1. Nb$_{3}$TiO$_{6}$ (R$\bar{3}$, rhombohedral), N$_{O}$, growth conditions most conducive to defect formation: ML-r2SCAN with HSE06 band edges (remark: further charges may be stable) formation energy with Fermi level at valence band top (charge -1) 1.59 eV
2. MgBeO2 (Cmc21), interstitial O, in the growth that favours it most: ML-r2SCAN with HSE06 band edges (remark: further charges may be stable) formation energy with Fermi level at valence band top (charge -1) 6.47 eV
3. GaScSr$_{2}$S$_{5}$ (Cmc2$_{1}$, orthorhombic), N$_{S}$, growth conditions most conducive to defect formation: ML-r2SCAN with HSE06 band edges (remark: further charges may be stable) formation energy with Fermi level at valence band top (charge -1) 3.64 eV
4. ZnSn2O5 (Cmcm), B on Sn's site, in the growth that favours it most: ML-r2SCAN with HSE06 band edges (remark: further charges may be stable) formation energy with Fermi level at valence band top (charge -1) 3.54 eV
5. Cd2BeTe3 (Cc), Te on Be's site, in the growth that favours it most: ML-r2SCAN+rVV10 with HSE06 band edges (remark: further charges may be stable) formation energy with Fermi level at valence band top (charge -1) 3.10 eV
6. Ga$_{6}$Sr$_{2}$O$_{11}$ (Pnnm, orthorhombic), Ga$_{i}$, growth conditions most conducive to defect formation: ML-r2SCAN with HSE06 band edges (remark: further charges may be stable) formation energy with Fermi level at valence band top (charge -1) 7.73 eV
7. ZrF$_{4}$ (P2$_{1}$/c, monoclinic), Nb$_{Zr}$, growth conditions most conducive to defect formation: ML-r2SCAN with HSE06 band edges (remark: further charges may be stable) formation energy with Fermi level at valence band top (charge -1) 8.43 eV
8. BiP$_{2}$O$_{6}$F (P2$_{1}$/c, monoclinic), P$_{F}$, growth conditions most conducive to defect formation: ML-r2SCAN+rVV10 with HSE06 band edges (remark: further charges may be stable) formation energy with Fermi level at valence band top (charge -1) 8.12 eV
9. Zn$_{3}$SrS$_{4}$ (P$\bar{4}$3m, cubic), V$_{Zn}$, growth conditions most conducive to defect formation: ML-r2SCAN with HSE06 band edges (remark: further charges may be stable) formation energy with Fermi level at valence band top (charge -1) 2.75 eV
10. ordered In$_{0.75}$Al$_{0.25}$Sb (P$\bar{4}$3m, cubic), Sb$_{i}$, growth conditions most conducive to defect formation: ML-r2SCAN+rVV10 with HSE06 band edges (remark: further charges may be stable) formation energy with Fermi level at valence band top (charge -1) 3.62 eV
11. ZnBaAsF (P4/nmm, tetragonal), H$_{i}$, growth conditions most conducive to defect formation: ML-r2SCAN with HSE06 band edges (remark: further charges may be stable) formation energy with Fermi level at valence band top (charge -1) 3.08 eV
12. ReLi$_{5}$O$_{6}$ (C2/m, monoclinic), Mo$_{Re}$, growth conditions most conducive to defect formation: ML-r2SCAN with HSE06 band edges (remark: further charges may be stable) formation energy with Fermi level at valence band top (charge -1) 2.08 eV